Values estimated by a neural network for real and hypothetical materials

1. MgAl2O4(110)/CuGaSe2(101), lattice match 2: ML-r2SCAN+rVV10 with HSE06 band edges valence offset (film less substrate) -3.3 eV
2. P-3m1 CaCd2P2(0001) on P3121 Te(10-10): ML-r2SCAN+rVV10 with HSE06 band edges valence offset (film less substrate) 0.1 eV
3. NaInS2(10-14)/CdP2(100): ML-r2SCAN+rVV10 with HSE06 band edges valence offset (film less substrate) -1.5 eV
4. F-43m BeSe(110) on Fm-3m PbTe(100): ML-r2SCAN+rVV10 with HSE06 band edges valence offset (film less substrate) -1.3 eV
5. Li2ZrF6(10-10)/hexagonal MoTe2(0001), lattice match 2: ML-r2SCAN+rVV10 with HSE06 band edges valence offset (film less substrate) -5.5 eV
6. LiH(100)/In6WO12(12-3-1), lattice match 2: ML-r2SCAN+rVV10 with HSE06 band edges valence offset (film less substrate) 2.0 eV
7. Fd-3m C(111) on Fm-3m Rb2Te(111): ML-r2SCAN+rVV10 with HSE06 band edges valence offset (film less substrate) -0.8 eV
8. NaBr(110)/LiNbO2(0001), lattice match 2: ML-r2SCAN+rVV10 with HSE06 band edges valence offset (film less substrate) -4.0 eV
9. CsS(011)/BeTe(110): ML-r2SCAN+rVV10 with HSE06 band edges valence offset (film less substrate) 1.3 eV
10. Fm-3m Mg2Ge(110) on P4/ncc Sr3SiO5(101): ML-r2SCAN+rVV10 with HSE06 band edges valence offset (film less substrate) 3.7 eV
11. Pna21 MgGeN2(010) on P-3m1 SnS2(0001): ML-r2SCAN+rVV10 with HSE06 band edges valence offset (film less substrate) 0.6 eV
12. Na2O(111)/Cu2HgSiTe4(110): ML-r2SCAN+rVV10 with HSE06 band edges valence offset (film less substrate) -0.7 eV